ML estimates for real and hypothetical materials.

1. HfScMnZn4Rh5 (Ima2): ML-r2SCAN plasma frequency 2.81 eV
2. AgZn4Mg8Ca15 (I-42d, #122): ML-r2SCAN shear modulus 13.0 GPa
3. Ac2Te3 (Pnma, #62), Ac_Te–Te_Ac double antisite, charge: 0: ML-r²SCAN+rVV10 energy to exchange two nearby atoms 5.84 eV
4. interface of Hg0.3125Zn0.625Cd0.0625S0.625Se0.375 with Zn0.5625Hg0.4375S, coherently strained to (110)-oriented ZnSe: ML-HSE06 + spin-orbit coupling (remark: this method failed a lab check) hole barrier from the first layer into the second 0.19 eV
5. LuSiO3F (P-62m, #189): ML-r2SCAN hole mass 3.5 m_e
6. RhInV2 (Fm-3m, #225): ML-r2SCAN phonon-limited resistivity at 300 K 56 μΩ cm
7. Hf3Mo2RhN2 (Cc), (201) surface: ML-r2SCAN work function 3.80 eV
8. single-layer PtTe2 in contact with ZrSiSe: ML-r²SCAN+rVV10 with HSE06 band edges (remark: this method failed a lab check) electron barrier 0.92 eV
9. interface of AlSb0.125P0.875 with Cd0.1875Zn0.8125Se, coherently strained to (110)-oriented Ge: ML-HSE06 + spin-orbit coupling (remark: this method failed a lab check) hole barrier from the first layer into the second 0.49 eV
10. amorphous Si14Sb9Te57Se20: ML-r²SCAN with HSE06's shift (remark: a learned potential made the glass; this method failed a lab check) predicted Tauc gap 0.86 eV
11. single-layer SnS2 in contact with Al(111): ML-r²SCAN+rVV10 with HSE06 band edges (remark: this method failed a lab check) electron barrier 0.88 eV
12. CuAu(101) on top of MgSiN2(100): ML-r²SCAN+rVV10 with HSE06 band edges electron barrier 3.54 eV
13. Sr3CoSi5 (Fdd2), neutral Co vacancy, Co-rich: ML-r2SCAN defect formation energy 1.08 eV
14. amorphous Ga22Te46Se32: ML-r²SCAN+rVV10 (remark: a learned potential made the glass) formation energy -0.23 eV/atom
15. akdalaite (Al5O8H), (11-20) surface: ML-r2SCAN ionization energy 6.56 eV
16. interface of SrTiO3 with K0.5Ag0.5Ta0.25Nb0.75O3, coherently strained to (001)-oriented K0.5Na0.5Ta0.25Nb0.75O3: an ML model of a dielectric-dependent hybrid + spin-orbit coupling (remark: this method failed a lab check) hole barrier from the first layer into the second -0.09 eV